# Estimates from a network trained on simulations for materials that may not exist (not first-principles results)

Bi2Y2O7 (No. 4), V_{Y}, in the growth environment that most promotes this defect by ML-r2SCAN with HSE06 band edges (remark: further charges may be stable) → E_form (E_F at midgap) 2.62 eV